Estimates for ideal, clean interfaces

Q: What does ML-r2SCAN+rVV10 give for P63/mmc Hf(10-10) on Fm-3m HgPo(100)?
A: The work of separation is 2.83 J/m².

Q: What does ML-r2SCAN+rVV10 give for cubic C (111) on a cubic Mg2Si (110) substrate?
A: The work of separation is 3.6 J/m².